Estimated by a model fitted to DFT

[ML-estimated r2SCAN+rVV10] CuPd(110) on CaMoO4(001) (scheelite structure) (remark: this method failed a lab check: a work of adhesion's change between two substrates): interface separation energy = 0.74 J/m²
[ML-estimated r2SCAN+rVV10] film of CaSnO3(100) (Pnma) on KMgH3(110) (Pm-3m): work of separation per unit area = 2.28 J/m²
[ML-estimated r2SCAN+rVV10] film of Mo3B2(100) (P4/mbm) on Nb6C5(021) (C2/m): work of separation per unit area = 4.44 J/m²
[ML-estimated r2SCAN+rVV10] film of CuS2(100) (Pa-3) on FeCo(110) (Pm-3m): work of separation per unit area = 2.82 J/m²